Estimates, from a fitted model

# ML-estimated band gap [electron-volts]; ML-estimated compression modulus [GPa]; ML-estimated total thermal conductivity [W m⁻¹ K⁻¹]
CdH2 is 3.41 28.4 3.70
Yb0.85Cr0.15Te is 1.06 44.3 1.09
SnMgY2O6 is 5.03 159 4.12
Ba3N2 is 0.82 36.7 1.12
AlTlO3 is 2.81 202 5.9
Ag5In15Al2Te25S3 is 1.01 33.4 0.66
Ca3.35Sm0.65Bi3 is 0.24 40.5 1.02
La0.4Sc0.6H3 is 2.02 75 4.62